Surrogate-model predictions

crystal, functional, remark, result
film of PbTi3O7(100) (P21/m) on SrN2O6(110) (Pa-3), ML-r2SCAN+rVV10, -, work per unit area to separate the interface into two free surfaces 0.28 J/m^2
film of PrMg(100) (Pm-3m) on SmRh(100) (Pm-3m), ML-r2SCAN+rVV10, -, work per unit area to separate the interface into two free surfaces 3.13 J/m^2
Cmc21 Rb2S3(010) on P42/nmc ZrO2(100), ML-r2SCAN+rVV10, -, work per unit area to separate the interface into two free surfaces 0.68 J/m^2
Pm-3n W(110) on Pm-3m HoHg(100), ML-r2SCAN+rVV10, -, work per unit area to separate the interface into two free surfaces 3.7 J/m^2
film of Pa(101) (I4/mmm) on LaCuO2(01-12) (R-3m), ML-r2SCAN+rVV10, this method failed a lab check: work of separation, work per unit area to separate the interface into two free surfaces 3.12 J/m^2
film of LaRh(010) (Cmcm) on W2B(101) (I4/mcm), ML-r2SCAN+rVV10, -, work per unit area to separate the interface into two free surfaces 2.82 J/m^2
Ru(0001) on WSi2(101) (molybdenum disilicide structure), ML-r2SCAN+rVV10, "this method has passed no lab check, and failed one on pairs that react", reversible work per unit area to separate the interface into two free surfaces 4.6 J/m^2
film of TbTe(100) (Fm-3m) on MnBi(10-10) (P63/mmc), ML-r2SCAN+rVV10, -, work per unit area to separate the interface into two free surfaces 0.85 J/m^2
interface between Sr(001) and rutile-type SiO2(100), ML-r2SCAN+rVV10, this method failed a lab check: a work of adhesion's change between two substrates, reversible work per unit area to separate the interface into two free surfaces 0.87 J/m^2
P63/mmc Mg(0001) on Fd-3m YPt2(110), ML-r2SCAN+rVV10, -, work per unit area to separate the interface into two free surfaces 2.72 J/m^2
film of WSi2(110) (I4/mmm) on In(110) (I4/mmm), ML-r2SCAN+rVV10, -, work per unit area to separate the interface into two free surfaces 1.83 J/m^2
film of BiOF(001) (P4/nmm) on GaTe(20-1) (C2/m), ML-r2SCAN+rVV10, -, work per unit area to separate the interface into two free surfaces 0.23 J/m^2
Fm-3m LuN(100) on Pm-3m SrTiO3(110), ML-r2SCAN+rVV10, -, work per unit area to separate the interface into two free surfaces 1.27 J/m^2
film of ZrSiO4(110) (I41/amd) on SrSe(100) (Fm-3m), ML-r2SCAN+rVV10, -, work per unit area to separate the interface into two free surfaces 0.54 J/m^2
film of BaAl2O4(0001) (P6322) on CaI2(0001) (P-3m1), ML-r2SCAN+rVV10, -, work per unit area to separate the interface into two free surfaces 0.24 J/m^2
film of Ti4O5(001) (I4/m) on In(001) (I4/mmm), ML-r2SCAN+rVV10, -, work per unit area to separate the interface into two free surfaces 1.05 J/m^2